At the ML-r²SCAN level, titanium molybdenum telluride (TiMoTe) (space group No. 139) shows a ΔEf of -0.42 eV per atom.
At the ML-r²SCAN+rVV10 on a learned potential's paths level, Te vacancy diffusion in B9TeAs2 (space group No. 64) (ion charge: 1, path: the easiest) shows a migration energy ΔEm of 2.58 eV.
At the ML-r²SCAN level, strontium niobium copper telluride (SrNb5Cu3Te7) (space group No. 123) shows a G of 23.2 GPa.
At the ML-r²SCAN level, ZnCuSn (space group F-43m) shows an electrical resistivity at 300 K of 5.7 μΩ-cm.
According to ML-r²SCAN, In and Ta on each other's sites in radium indium tantalum oxide (Ra2InTaO6) (space group No. 12) (charge: 0) has an energy required to interchange two atoms on nearby lattice sites of 0.99 eV.
At the ML-r²SCAN+U level, the (100) surface plane of silver nickel aluminum fluoride (AgNiAl9F30) (space group No. 2) shows an ionisation energy of 8.47 eV.
At the ML-r²SCAN+U+rVV10 level, cadmium zirconium ruthenium chloride (Cd2ZrRuCl12) (space group No. 149) shows a ΔEf of -1.37 eV per atom.
At the ML-r²SCAN level, the (100) surface plane of strontium manganese germanide (SrMnGe) (space group No. 123) shows a work function φ of 3.14 eV.
At the ML-r²SCAN+rVV10 with HSE06 band edges level, cubic CaS (100)/cubic ZnS (110) shows a valence-band offset (CaS minus ZnS) of 0.08 eV.
At the ML-r²SCAN level, magnesium cadmium cobalt hydride (Mg3CdCo2H12) (space group No. 84) shows a ΔEf of -0.15 eV per atom.
At the ML-r²SCAN level, zinc oxide (Zn3O) (space group No. 8) shows a ΔEf of -0.76 eV per atom.
According to ML-r²SCAN, the (101) surface plane of Ca6As2Se3 (space group No. 12) has an ionisation energy of 3.75 eV.
At the ML-r²SCAN level, β-HgB4O7 shows an incompressibility of 158 GPa.
According to an ML model of a dielectric-dependent hybrid+SOC, the junction between LaGa0.25In0.75O3 and KNbO3, strained to Sr0.5Pb0.5HfO3 (001) (remark: this method failed a lab check) has a valence-band offset (LaGa0.25In0.75O3 minus KNbO3) of -0.18 eV.
At the ML-r²SCAN level, a neutral Ce vacancy in CeS2 (space group Pnma) (Ce-rich) shows an E_form of 7.88 eV.
According to ML-r²SCAN+rVV10 with HSE06 band edges, cubic RuS2 (100)/cubic Cu3NbS4 (100) has a valence-band offset (RuS2 minus Cu3NbS4) of 0.26 eV.
According to ML-r²SCAN, Al8Zn21In3Cu16 (space group Pmn21) has an incompressibility of 108 GPa.
At the ML-HSE06, on the structure from r²SCAN level, barium lanthanum copper oxide (BaLaCuO3) (space group No. 160) shows an electronic contribution to the relative permittivity at the HSE06 level of 3.78.
According to ML-r²SCAN, the (001) surface plane of FrPt(SO4)2 (space group No. 2) (from the bulk band edges) has an ionisation energy of 5.74 eV.
According to ML-r²SCAN on a learned potential's paths, Si vacancy diffusion in Ga7MoSi8O28 (space group No. 1) (ion charge: 2, path: the easiest) has a migration energy ΔEm of 2.88 eV.
According to ML-r²SCAN, a Zr5Pb3/AlGaN2 (0001) stack has an interface energy per unit area of 0.65 J/m^2.
At the ML-HSE06 level, Rb5SiP3 (space group No. 14) shows an estimated electronic band gap of 1.62 eV.
At the ML-r²SCAN level, Ru5Ni2 intermetallic (space group No. 15) shows an estimated electronic band gap of 0.00 eV.
At the ML-r²SCAN level, LiCa2H9C3O9 (space group No. 5) (at a temperature of 300 K) shows an isotopically pure lattice thermal conductivity of 1.80 W/mK.